To the reader: each result here is what a machine-learned model estimates the named functional would give, not a calculation or measurement. Some random noise has been added.

Note that the ML-r²SCAN+rVV10 relaxed work of adhesion for the Au(001)/MnP-structured NiGe(011) junction incorporating a sheet density of 8.4e14 H atoms per cm² (remark: this method has passed no lab check, and failed one on pairs that react) is 1.7 J m-2.
For reference, the ML-r²SCAN relaxed film-substrate work of separation for a film of CuAu(101) on SiC(10-10) (4H type) with H at a coverage of 0.15 ML at the interface (remark: not checked against measurements) is about 1.4 J m-2.
The value we adopt for the ML-HSE E_b (neutral pair from neutral constituents, positive = bound) of substitutional vanadium complexed with substitutional Ba in α-germanium is 2.1 eV.
For In on Ge's site next to interstitial Cu in diamond-cubic Ge (Fd-3m), the binding energy E_b (neutral pair from neutral constituents, energy released on pairing) expected from ML-HSE is 1.1 eV.
In ML-HSE, the pairing energy for neutral defects (isolated defects minus complex) associated with the (Se_Ge + Ru_i) complex in α-Ge is about 1.3 eV.
Our ML-r²SCAN+rVV10 estimate of the work of adhesion (energy per area to part the interface into relaxed surfaces, leaving the impurity where the energy is lower) for the In(101)/FeB-structured TiSi(210) interface after the addition of S at an areal density of 7.6 nm^-2 (remark: this method has passed no lab check, and failed one on pairs that react) is about 0.7 J m-2.
We report the ML-HSE pair binding strength (energy by which the neutral pair lies below its separate neutral constituents) for an extra Mo atom on the monolayer and Ru at a site normally held by Te on neighbouring sites in 1L MoTe₂ as 0.84 eV.
The ML-r²SCAN+rVV10 number for the work of separation after relaxation of Ru(0001) on rhombohedral perovskite-structured LaAlO₃(10-10) with 13.6 atoms/nm² of S where the two meet (remark: this method failed a lab check: a work of adhesion's change between two substrates) is 0.47 J m-2.
The ML-r²SCAN value of the dopant segregation energy (positive if the dopant prefers the semiconductor interior to every interface site) for the Ni₂B (relaxed from COD 1511265)/Si(001) interface with Ta at an interstitial site (remark: an idealized interface) is about -1.9 eV.
The value we adopt for the ML-HSE interstitial trapping energy (energy before capture minus energy after, neutral charge states throughout) of the Fe_i defect bound to a vacancy with three Zn on neighbouring lattice sites in Ge is 1.92 eV.
The ML-r²SCAN value of the segregation energy (minimum dopant energy over interface sites minus its energy within the semiconductor) for substitutional N on the Si site at the Si(001) face beneath a layer of EuSi₂ (remark: an idealized interface) is -4.4 eV.
ML-r²SCAN predicts the segregation energy for an extra Co atom between lattice sites at an interface site in the a-Ga₂O₃/Si(001) stack (remark: an idealized interface; a learned potential made the glass) to be about -0.33 eV.
Note that the ML-HSE binding energy of the complex (> 0 is attractive) for neutral pair from neutral constituents for a Ni_i-Mo_i pair in B3 aluminum arsenide is about 0.9 eV.
As for diamond-cubic Ge containing an interstitial Na atom attached to a monovacancy with one N substituted in its first shell (remark: all defects neutral), the stepwise interstitial binding energy with ML-HSE comes out at about 2.4 eV.
Evaluating the overall binding energy for the TeAs2V cluster in diamond-cubic Ge (Fd-3m) (remark: all defects neutral) with ML-HSE gives 5.1 eV.
We report the ML-r²SCAN segregation energy per atom (most stable interface position minus a position inside the semiconductor) for an interface between NbIr and SiGe(001) containing one Mg atom in place of a host Si atom (remark: an idealized interface) as about -2.29 eV.
In ML-r²SCAN, the bulk-to-interface segregation energy associated with a single Nb interstitial at an interface site in the a-Ho₂Si₂O₇/Si(001) stack (remark: an idealized interface; a learned potential made the glass) is -2.9 eV.
